# Output of a DFT surrogate (not calculations)

Formula & Symmetry & Case & Functional & Result \\
\hline
V21C20H & C2/m, No. 12 & - & ML-r²SCAN & rms Fermi velocity 2.92 ×10⁵ m/s \\
Ba3Cu2HgS11SnZr2 & Cm, No. 8 & at 300 K & ML-r²SCAN & median speed (heat carriers) 1.88 km/s \\